an ML model of an optimally tuned hybrid predicts that CrB2RuC [P1] has an estimated band gap of 0.22 eV.